Machine-learning estimates, not calculations

bcc Na(100) on tetragonal Hf$_{3}$Te$_{2}$(001)
functional: estimated r²SCAN+rVV10
work of separation: 0.5 J/m²